None of the values below was calculated or measured; each is a machine-learned estimate of what the named method would yield. Some random noise has been added.

For a system consisting of a complex of a Na atom occupying a Zn lattice site and interstitial Ta in ZnTe (F-43m), the ML-predicted DFT-HSE06 Eb (neutral pair from neutral constituents, positive means attraction) is 2.3 eV.
In the ML-predicted DFT-HSE06 description of the Cu interstitial bound to the TeV cluster in diamond-cubic Ge (Fd-3m), the neutral-interstitial binding energy is 3.2 eV.
Note that the ML-predicted r2SCAN+rVV10 relaxed separation work for Ru(0001) on GeO₂(0001) (quartz type) with B at a dose of 6.0e14 cm^-2 trapped beneath the film (remark: this method failed a lab check: a work of adhesion's change between two substrates) is 2.18 J m⁻².
The E<sub>b</sub> (> 0 is attractive) for neutral pair from neutral constituents for a complex of Ag at an interstitial site and Li at an interstitial site in Si<sub>2</sub>N<sub>2</sub>O (Cmc2<sub>1</sub>, no. 36), according to ML-predicted DFT-HSE06, is 1.6 eV.
Applied to Hf on Ge's site next to interstitial Ni in diamond-cubic Ge (Fd-3m), ML-predicted DFT-HSE06 gives the binding energy (positive if they attract) (between neutral defects) as 0.8 eV.
In the case of the Sn(100)/CuAl2-type Ni₂B(101) stack with F at an areal density of 10.1 nm^-2 between the layers (remark: this method has passed no lab check, and failed one on pairs that react), the interfacial work of separation (both surfaces relaxed, impurity retained by the one that binds it more strongly) from ML-predicted r2SCAN+rVV10 is 1.6 J m⁻².
